Properties predicted by machine learning for materials that may not exist (not calculations).

Q: What does ML-r2SCAN+rVV10 give for BaAgSb(101̄2) covered by FeBO₃(0001) (remark: this method failed a lab check)?
A: The work of separation W_sep is 1.37 J/m².

Q: What does ML-r2SCAN with HSE06 band edges give for Be₄B deposited on GaN(0001̄) (remark: this method failed a lab check)?
A: The n-SBH is 0.50 eV.

Task: estimate the ML-r2SCAN+U+rVV10 result for Fe₆Cr₆O₄F₂₉ (#2).
Answer: electron band mass 14.0 m₀

Q: What does ML-r2SCAN+rVV10 give for CsLi2Bi (Cccm)?
A: The elastic shear modulus is 8.9 GPa.

Q: What does ML-r2SCAN meta-GGA give for non-crystalline Si–Sb–Te–S (40 at.% Si, 4 at.% Sb, 50 at.% Te and 6 at.% S) (remark: a learned potential made the glass)?
A: The low-frequency dielectric constant is 11.1.

Task: estimate the ML-r2SCAN meta-GGA result for a pair of P_Pt and Pt_P antisite defects in Pt₇TiCa₂P₃ (#119) (charge: 0).
Answer: close anti-site pair energy 1.94 eV

Q: What does ML-r2SCAN meta-GGA give for Sn₆GeS₂ (#12)?
A: The predicted band-gap energy is 0.00 eV.

Q: What does ML-r2SCAN meta-GGA give for non-crystalline TeAlYOx (Te:Al:Y = 61:31:8) (remark: a learned potential made the glass)?
A: The form. energy is -2.06 eV/atom.